# Values estimated by a neural network (not first-principles results)

We ran ML-r²SCAN on a (1 0 -1)-oriented surface of Rb2NaLiAuF12 (space group P-1, No. 2) and found that its estimated gap at face is 0.8 eV. We ran ML-r²SCAN on Ca2Mg6Cd3Co12PbI6 (space group R3m, No. 160) and found that its largest atomic moment is 1.8 μB. We ran ML-r²SCAN on Sc3Zn2Cu3AgSn2 (space group P-6, No. 174) and found that its spin polarisation at Fermi level is 8 %. When TlMnBr3 (space group P6_3cm, No. 185) is calculated with ML-r2SCAN+U+rVV10 and HSE06, the total infrared intensity is 571 km/mol.